Estimates for ideal, clean interfaces

estimated r²SCAN+rVV10 predicts that orthorhombic YGe3 (001) on an orthorhombic BaNb2O6 (010) substrate (remark: this method failed a lab check: work of separation) has an interface separation energy of 0.88 J m⁻².

estimated r²SCAN+rVV10 predicts that C11b TaNi2 (001) on a tetragonal Ba3SiO5 (001) substrate (remark: this method failed a lab check: work of separation) has an interface separation energy of 1.23 J m⁻².

estimated r²SCAN+rVV10 predicts that cubic ScPt (110) on a tetragonal Dy2O2Te (103) substrate (remark: this method failed a lab check: work of separation) has an interface separation energy of 1.54 J m⁻².

estimated r²SCAN+rVV10 gives tetragonal MgH2 (110) on a trigonal CaIr2P2 (0001) substrate an interface separation energy of 1.27 J m⁻².

estimated r²SCAN+rVV10 gives Im-3m K(100) on P6/mmm YB2(10-11) an interface separation energy of 0.68 J m⁻².

estimated r²SCAN+rVV10 predicts that pyrochlore Bi2Ir2O7 (111) on a C49 HfGe2 (010) substrate has an interface separation energy of 3.43 J m⁻².

estimated r²SCAN+rVV10 predicts that cubic TiIr3 (100) on an orthorhombic MoO3 (100) substrate (remark: this method failed a lab check: work of separation) has an interface separation energy of 2.11 J m⁻².

estimated r²SCAN+rVV10 gives rhombohedral Pd20Te7 (01-12) on a monoclinic AlNbO4 (001) substrate (remark: this method failed a lab check: work of separation) an interface separation energy of 0.59 J m⁻².